Learned estimates of DFT results for real and hypothetical materials (not first-principles results):

At the ML-r2SCAN+rVV10 level, LaTlP₂Se₆ (space group P2₁/c, No. 14) shows an estimated Eg of 2.01 eV.
According to an ML model of the study of adsorption in HSE06 (starting from r2SCAN's structures), the (101̄2) surface of Ta₂YN₃ (space group P3̄m1, No. 164) has a H₂O adsorption energy (HSE06) of -0.80 eV.